{"compound": "CsEuSiS4", "space_group": "P2_1", "system": "calculated at 300 K", "method": "ML-r2SCAN meta-GGA", "lattice thermal conductivity (c) [W/(m K)]": 0.58}
{"compound": "VPd3Pb3F17", "space_group": "I4/mcm", "system": "calculated at 300 K", "method": "ML-r2SCAN meta-GGA", "lattice thermal conductivity (c) [W/(m K)]": 0.96}
{"compound": "ZnSb2", "space_group": "P21/c", "system": "at 300 K", "method": "ML-r2SCAN meta-GGA", "lattice thermal conductivity (c) [W/(m K)]": 7.6}
{"compound": "AgCoInF6", "space_group": "P-31c", "system": "calculated at 300 K", "method": "ML-r2SCAN+U", "lattice thermal conductivity (c) [W/(m K)]": 0.88}
{"compound": "BeGeN2", "space_group": "Pna2_1", "system": "calculated at 300 K", "method": "ML-r2SCAN meta-GGA", "lattice thermal conductivity (c) [W/(m K)]": 78}
{"compound": "InAlCO", "space_group": "Aea2", "system": "calculated at 300 K", "method": "ML-r2SCAN meta-GGA", "lattice thermal conductivity (c) [W/(m K)]": 18.7}
{"compound": "Li11Mo2N7Cl2", "space_group": "Immm", "system": "calculated at 300 K", "method": "ML-r2SCAN meta-GGA", "lattice thermal conductivity (c) [W/(m K)]": 2.95}
{"compound": "Al4As2O9", "space_group": "Pbam", "system": "calculated at 300 K", "method": "ML-r2SCAN meta-GGA", "lattice thermal conductivity (c) [W/(m K)]": 21.9}
{"compound": "ScAgTe2O8", "space_group": "I-4", "system": "calculated at 300 K", "method": "ML-r2SCAN meta-GGA", "lattice thermal conductivity (c) [W/(m K)]": 1.68}
{"compound": "Ga2Al4O9", "space_group": "P-3c1", "system": "calculated at 300 K", "method": "ML-r2SCAN meta-GGA", "lattice thermal conductivity (c) [W/(m K)]": 17.5}
{"compound": "Na6NbVS8", "space_group": "P-4m2", "system": "calculated at 300 K", "method": "ML-r2SCAN+rVV10", "lattice thermal conductivity (c) [W/(m K)]": 0.64}
{"compound": "CaSr3Sn2", "space_group": "Pmc21", "system": "at 300 K", "method": "ML-r2SCAN meta-GGA", "lattice thermal conductivity (c) [W/(m K)]": 1.01}
{"compound": "Sr5CaSe6", "space_group": "C2/m", "system": "calculated at 300 K", "method": "ML-r2SCAN+rVV10", "lattice thermal conductivity (c) [W/(m K)]": 9.1}
{"compound": "BaGa2Te4", "space_group": "Cccm", "system": "calculated at 300 K", "method": "ML-r2SCAN+rVV10", "lattice thermal conductivity (c) [W/(m K)]": 1.48}
{"compound": "NdAsO3", "space_group": "Pnma", "system": "calculated at 300 K", "method": "ML-r2SCAN+U", "lattice thermal conductivity (c) [W/(m K)]": 4.7}
{"compound": "ordered Ba0.75Sr0.25S", "space_group": "Cmmm", "system": "calculated at 300 K", "method": "ML-r2SCAN+rVV10", "lattice thermal conductivity (c) [W/(m K)]": 5.4}
{"compound": "ErAl3(FeO3)4", "space_group": "R32", "system": "at 300 K", "method": "ML-r2SCAN meta-GGA", "lattice thermal conductivity (c) [W/(m K)]": 5.7}
{"compound": "MgCd2AgTe2RhSe3", "space_group": "P-1", "system": "calculated at 300 K", "method": "ML-r2SCAN+rVV10", "lattice thermal conductivity (c) [W/(m K)]": 0.83}
{"compound": "BaIn2P2", "space_group": "P21/m", "system": "at 300 K", "method": "ML-r2SCAN+rVV10", "lattice thermal conductivity (c) [W/(m K)]": 2.38}
{"compound": "DySnO4Cl", "space_group": "C2/m", "system": "calculated at 300 K", "method": "ML-r2SCAN meta-GGA", "lattice thermal conductivity (c) [W/(m K)]": 2.98}
{"compound": "YLiTe2O8", "space_group": "I-4", "system": "at 300 K", "method": "ML-r2SCAN meta-GGA", "lattice thermal conductivity (c) [W/(m K)]": 2.48}
{"compound": "Sr5MgS6", "space_group": "C2/m", "system": "calculated at 300 K", "method": "ML-r2SCAN+rVV10", "lattice thermal conductivity (c) [W/(m K)]": 3.31}
{"compound": "BaSiRuO5", "space_group": "C2/c", "system": "calculated at 300 K", "method": "ML-r2SCAN meta-GGA", "lattice thermal conductivity (c) [W/(m K)]": 7.4}
{"compound": "Co3Sn6O9N4", "space_group": "P3", "system": "calculated at 300 K", "method": "ML-r2SCAN meta-GGA", "lattice thermal conductivity (c) [W/(m K)]": 6.5}